Machine-learning estimates (not calculations).

ML-r2SCAN+rVV10 predicts that the (21-31) surface of AsP (R3m) has a surface energy σ of 0.48 J m-2.
ML-r2SCAN predicts that Cu9Y2Zn8 (R-3m) has a room-temperature resistivity of 22.9 μΩ·cm.
ML-r2SCAN+rVV10 gives Ga2SeTe2 (Cc) a bulk elastic modulus of 31.0 GPa.
ML-HSE06 with spin–orbit coupling gives the InxGa1−xAs (x = 0.5)/In0.375Ga0.625As0.5625Sb0.4375 heterojunction, (001) orientation, at the in-plane lattice constant of GaAs (remark: this method failed a lab check) a barrier height for electrons going from In0.5Ga0.5As to In0.375Ga0.625As0.5625Sb0.4375 of 0.27 eV.
ML-r2SCAN and r2SCAN+rVV10 predicts that CdEr11Ga3S22 (Fd-3m) has an ion-clamped dielectric constant of 6.09.
ML-r2SCAN gives Cr4Si5Y2Zr (P4/mbm) a predicted electronic band gap of 0.00 eV.
ML-HSE06 with spin–orbit coupling gives Al0.4375Ga0.5625Sb/GaSb on InAs0.5625Sb0.4375(001) (remark: this method failed a lab check) a barrier height for holes going from Al0.4375Ga0.5625Sb to GaSb of -0.22 eV.
ML-PBEsol predicts that Ge3Mn4PSr2 (P213) has a room-temperature resistivity of 161 μΩ·cm.
ML-r2SCAN+rVV10 with HSE06 band edges predicts that ML α-In2Se3 (octahedral In down) on a NiSi2(110) electrode (remark: this method failed a lab check) has a Φ_Bn of -0.37 eV.
ML-PBEsol with spin–orbit coupling gives Ru2Pd3Sb5 (C2/m) a room-temperature resistivity of 51 μΩ·cm.
ML-r2SCAN gives a dilute Bi solute in Al (Fm-3m) an enthalpy of dissolution of the solute from its elemental form of 1.92 eV.
ML-r2SCAN predicts that B5NiTa3 (Cmcm) has a room-temperature resistivity of 21.6 μΩ·cm.
ML-r2SCAN with HSE06 band edges gives Fe vacancy in BaFe2Si2O7 (R-3m) (in the growth that favours it most) (remark: further charges may be stable) a midgap formation energy of 0.43 eV.
ML-PBE0 gives Al2O4Sr (P21/m) a predicted electronic band gap of 7.29 eV.
ML-r2SCAN predicts that CaLa2Sb2O7 (R32) (at 300 K) has a lattice thermal conductivity κ_pure of isotopically pure material of 2.22 W m⁻¹ K⁻¹.
ML-r2SCAN+rVV10 gives the monoclinic AlGa3N4(010) [wurtzite (11-20)]/tetragonal MoO2(101) interface (remark: this method failed a lab check) a work of separation W_sep of 2.68 J m-2.